Provenance: each value below was estimated by a machine-learned model emulating the named method, and none was calculated or measured. Some random noise has been added.

For the Nb(110)/fluorite-type CaF2(111) interface with S at 4.7 atoms per nm² (remark: this method failed a lab check: a work of adhesion's change between two substrates), the relaxed separation energy per unit area at the surrogate r2SCAN+rVV10 level of theory is 0.48 J/m2.
In the case of Mg(0001) on LiF(110) (rock salt structure) with 11.5 H atoms per square nanometre trapped beneath the film (remark: not checked against measurements), the relaxed work of separation (impurity left on the energetically preferred surface) from surrogate r2SCAN is 0.9 J/m2.
The surrogate r2SCAN+rVV10 interfacial work of separation (both surfaces relaxed, impurity retained by the one that binds it more strongly) for ZrO2(-111) (baddeleyite structure) covered first with 12.8 B atoms per square nanometre and then with Re(0001) (remark: this method failed a lab check: a work of adhesion's change between two substrates) is 1.2 J/m².
Surrogate r2SCAN | W(110) in contact with HfN(110) (rock salt structure) across an interface containing 1/3 ML of S (remark: not checked against measurements) | relaxed work of adhesion | about 2.06 J/m²
In this work, the relaxed work of separation (cost per unit area of detaching the film, with the impurity on the more favourable face) for Ba(110) on LaB6(111) (calcium hexaboride structure) with N at a dose of 6.7e14 cm^-2 where the two meet (remark: not checked against measurements) at the surrogate r2SCAN level is about 1.9 J/m2.
Turning to the Ni(001)-on-LiF(110) (rock salt structure) interface carrying an amount of H equivalent to 0.41 ML (remark: this method failed a lab check: a work of adhesion's change between two substrates), the surrogate r2SCAN+rVV10 film-substrate work of separation (including relaxation, with the impurity remaining on the surface where it is more stable) amounts to 0.7 J/m2.
In surrogate r2SCAN, the relaxed separation energy per unit area associated with CuAu(101) on rutile-type SnO2(101) with N at an areal density of 3.7 nm^-2 between them (remark: not checked against measurements) is about 1.00 J/m2.
The surrogate r2SCAN+rVV10 prediction for the impurity-modified work of separation of Sb(0001)/TaN-ended TaN(11-21) (ε-TaN structure) with Mn at a dose of 1.4e15 cm^-2 between film and substrate (remark: this method has passed no lab check, and failed one on pairs that react) is 3.3 J/m².
Result for an interface holding 9.9 atoms/nm² of O between Tl(0001) and ZrC(001) (rock salt structure) (remark: this method has passed no lab check, and failed one on pairs that react), surrogate r2SCAN+rVV10 level, relaxed work of separation: 0.6 J/m².
We consider the Fe(110)/RuSi(110) (caesium chloride structure) interface with 0.17 ML of F (remark: this method has passed no lab check, and failed one on pairs that react), for which the surrogate r2SCAN+rVV10 relaxed work of separation (cost per unit area of detaching the film, with the impurity on the more favourable face) is 3.1 J/m2.
In the case of an interface holding 1/4 ML of O between Sn(100) and lithium niobate-type LiTaO3(11-20) (remark: this method failed a lab check: a work of adhesion's change between two substrates), the work of adhesion (energy per area to part the interface into relaxed surfaces, leaving the impurity where the energy is lower) from surrogate r2SCAN+rVV10 is about 1.1 J/m².
Using surrogate r2SCAN+rVV10, we find that the interfacial work of separation for an interface holding H at an areal density of 7.7 nm^-2 between Ni(111) and ZrO2(001) (tetragonal zirconia structure) (remark: this method failed a lab check: a work of adhesion's change between two substrates) is 0.9 J/m2.
With exchange and correlation described by surrogate r2SCAN+rVV10, the work of separation (relaxed, with the impurity staying on whichever surface gives the lower energy) for the CuAu(101)/rutile-type SnO2(101) interface with H at 4.4 atoms per nm² (remark: this method failed a lab check: a work of adhesion's change between two substrates) is 0.9 J/m2.
The surrogate r2SCAN+rVV10 number for the work of separation after relaxation of In(101) bonded to Al-ended aluminium diboride-type AlB2(0001) with S impurities at 8.6e14 cm⁻² in between (remark: this method has passed no lab check, and failed one on pairs that react) is 0.62 J/m².
With the surrogate r2SCAN+rVV10 functional, the relaxed work of separation (cost per unit area of detaching the film, with the impurity on the more favourable face) for the Sn(100)/anti-anatase-type Mo2N(101) junction incorporating 0.25 ML of F (remark: this method has passed no lab check, and failed one on pairs that react) works out to about 1.8 J/m².
The short answer is that the surrogate r2SCAN relaxed work of separation (impurity left on the energetically preferred surface) for Au(001)/MnP-type IrSi(011) with 6.8e14 atoms/cm² of S between film and substrate (remark: not checked against measurements) is 0.5 J/m².
When Bi(0001) on La2O3(0001) (A-type sesquioxide structure) with 1.71 ML of H between them (remark: this method failed a lab check: a work of adhesion's change between two substrates) is treated with surrogate r2SCAN+rVV10, the relaxed work of adhesion is 0.5 J/m².
